| Formula | Symmetry | System | Method | Remark | Result |
|---|---|---|---|---|---|
| Ag2AuSnS4 (silver gold tin sulfide) | I-42m, no. 121 | - | ML-r2SCAN | - | free-carrier plasma frequency 2.31 eV |
| a-Mo8Ge54Te38 (at.%) | - | - | ML-r2SCAN+rVV10 | a learned potential made the glass | Young's modulus 38.9 GPa |
| Ir (001) on a La2SiO5 (−101) (X1 oxyorthosilicate structure) substrate | - | - | ML-r2SCAN+rVV10 with HSE06 band edges | - | Schottky barrier height for electrons 3.43 eV |
| a-Na7Si41Te52 (at.%) | - | - | ML-r2SCAN+rVV10 | a learned potential made the glass | gravimetric density 4.17 g/cm³ |
| Cu(111) on Ga2O3(01−12) (corundum structure) | - | - | ML-r2SCAN+rVV10 with HSE06 band edges | - | Schottky barrier height for electrons 1.43 eV |
| Al2Ga3P2N3 | P4mm | - | ML-r2SCAN, quasi-harmonic to first order | - | direction-averaged linear expansion coefficient α_L(300 K) computed with the r2SCAN functional 4.2 ×10⁻⁶ K⁻¹ |
| ScTlSnCl6 (scandium thallium tin chloride) | P312, no. 149 | - | ML-r2SCAN+rVV10 | - | E_f -1.74 eV per atom |
| Ge1 O6 Se2 | P21/c, no. 14 | hydrogen interstitial (H_i) | ML-r2SCAN with HSE06 band edges | further charges may be stable | (0/+) CTL above the VBM 3.30 eV |